A fitted model's guesses:

Crystal, Method, Remark, Barrier height ΦBn [eV]
AlSb (110)/HfSn interface, ML-r2SCAN with HSE06 band edges, this method failed a lab check, 0.80
α-Ga₂O₃ (0001)/PdIn interface, ML-r2SCAN with HSE06 band edges, this method failed a lab check, 1.52
AlGaAs₂ (001)/Zr₃Au interface, ML-r2SCAN with HSE06 band edges, this method failed a lab check, 0.68
CdS (101̄0)/LaPd₅ interface, ML-r2SCAN with HSE06 band edges, this method failed a lab check, 0.00
RhGa on c-BN(110), ML-r2SCAN with HSE06 band edges, this method failed a lab check, 2.68
InGaAs₂ (110)/CaAg interface, ML-r2SCAN with HSE06 band edges, this method failed a lab check, -0.21
Ga₂AsP (110)/WNi₄ interface, ML-r2SCAN with HSE06 band edges, this method failed a lab check, 1.09
NbH2 on GaN(0001), ML-r2SCAN with HSE06 band edges, this method failed a lab check, 1.13
α-Ga₂O₃ (0001)/Ca interface, ML-r2SCAN with HSE06 band edges, this method failed a lab check, -0.10
Sc2Pt on AlGaN2(0001), ML-r2SCAN with HSE06 band edges, this method failed a lab check, 1.07
SiGe (110)/YGe interface, ML-r2SCAN with HSE06 band edges, this method failed a lab check, 0.70
3C-SiC (100)/PdBi₂ interface, ML-r2SCAN with HSE06 band edges, this method failed a lab check, 0.65